Estimated by a model fitted to DFT

{"compound": "P4132 Nb3Al2C(110) on Im-3m Na(110)", "method": "ML-r2SCAN+rVV10", "work of separation [J/m²]": 1.37}
{"compound": "Pt₂Ge₃(100)/V₅Si₃(101)", "method": "ML-r2SCAN+rVV10", "work of separation [J/m²]": 3.7}